Per our discussion, Sn2Se3Te (space group P-6m2, No. 187) has an ML-estimated compression modulus of 29 GPa.

Per our discussion, NI3 has an ML-estimated melting temperature of 314 K.